These calculated values have been blurred a little, so none is exact

Calculations on substitutional Ge complexed with substitutional Zn in diamond cubic Si with approximate HSE06 yield a binding energy (isolated defects minus complex) for Ge(Si) (q = 0) + Zn(Si) (q = 0) -> (Ge(Si)–Zn(Si)) (q = 0) of 0.11 eV. With approximate HSE06, we obtain for Si on Ga's site next to Si on Ga's site in zinc-blende GaP in F-43m a (+1/0) level relative to the valence band maximum of 2.11 eV. With approximate r²SCAN, we obtain for Ag interstitial migration in bixbyite In₂O₃ (charge state +1) a migration barrier for 3D diffusion of 1.37 eV. With approximate HSE06, we obtain for Ge on Al's site next to interstitial H in wurtzite AlN in P63mc a binding energy (isolated defects minus complex) for Ge(Al) (q = +1) + Hᵢ (q = +1) -> (Ge(Al)–Hᵢ) (q = +2) of -0.49 eV. Calculations on a H interstitial defect in monoclinic ZrHfO₄ in Pc (ordered alloy structure) with approximate HSE06 yield a (+1/-1) level relative to the valence band maximum of 3.57 eV. With approximate HSE06, we obtain for F on O's site next to N on O's site in anatase TiO2 in I41/amd (remark: F_O–N_O(+6) has rearranged away from the named sites; F_O–N_O(+6) may not be converged) a (+6/0) level's depth below the conduction band minimum of 2.12 eV. Calculations on a Mg substitutional on Sc complexed with a N substitutional on O in cubic Sc₂O₃ in Ia-3 with approximate HSE06 yield a binding energy (isolated defects minus complex) for Mg(Sc) (q = -1) + N(O) (q = 0) -> (Mg(Sc)–N(O)) (q = -1) of -0.28 eV. Calculations on C on O's site next to Ga on Si's site in α-quartz SiO2 in P3221 with approximate HSE06 (remark: C_O–Ga_Si can rearrange into a lower defect) yield a (-1/-2) level relative to the valence band maximum of 5.43 eV. With approximate HSE06, we obtain for C on O's site next to Mg on Ga's site in beta-Ga2O3 in C2/m (remark: the host may rearrange around C_O–Mg_Ga(+1)) a (+2/+1) level relative to the valence band maximum of 2.65 eV. With approximate HSE06, we obtain for an In substitutional on Ga complexed with a Ga monovacancy in cubic GaAs (remark: In_Ga–v_Ga can rearrange into a lower defect; v_Ga can rearrange into a lower defect) a binding energy (isolated defects minus complex) for In(Ga) (q = 0) + V(Ga) (q = -1) -> (In(Ga)–V(Ga)) (q = -1) of 0.25 eV. Calculations on a C substitutional on Si complexed with a Ti substitutional on Si in β-Si₃N₄ with approximate HSE06 yield a (-1/-2) level relative to the valence band maximum of 3.36 eV. With approximate HSE06, we obtain for an Al substitutional on Si complexed with a N substitutional on C in 4H-SiC a binding energy (isolated defects minus complex) for Al(Si) (q = -1) + N(C) (q = +1) -> (Al(Si)–N(C)) (q = 0) of 1.34 eV. Calculations on Ca migration by the interstitial mechanism in Al2O3 in C2/m (θ-phase, charge +2) with approximate HSE06 yield a migration energy along [0 1 0] of 0.9 eV. With approximate r²SCAN, we obtain for the Ru–vacancy pair moving on the Nb sublattice in bcc Nb a migration barrier for 3D diffusion of 1.53 eV. Calculations on a H interstitial defect complexed with an O interstitial defect in zinc-blende SiGe in F-43m (ordered alloy structure) with approximate HSE06 yield a (+1/-1) level relative to the valence band maximum of 1.16 eV. With approximate r²SCAN, we obtain for He interstitial migration in fcc Au (remark: The final single points moved r2SCAN's barrier by -0.08 eV, so it depends on the k-points, or on which electronic state a run finds) a migration barrier for 3D diffusion of 0.26 eV.